## HfGa3N4 (space group Cm), Vac_Hf× defect, Hf-rich growth conditions
ML-r2SCAN results
total magnetic moment change ΔM: 0.64 μB

## Cr4O3 (space group Cm), Vac_Cr× defect, Cr-rich growth conditions
ML-r2SCAN results
total magnetic moment change ΔM: 3.24 μB

## C14H12InAg5O8 (space group Aea2), Vac_H× defect, H-rich growth conditions
ML-r2SCAN+rVV10 results
total magnetic moment change ΔM: 0.99 μB

## AlS (space group R3m), Vac_S× defect, S-rich growth conditions
ML-r2SCAN+rVV10 results
total magnetic moment change ΔM: 0.00 μB